formula, theory, shear modulus [GPa]
pyrochlore O₇Sm₂Tc₂, ML-r2SCAN, 96